Al₄PdNi₃ (100) in Fmmm / ML-DFT-r2SCAN / work function: 4.82 eV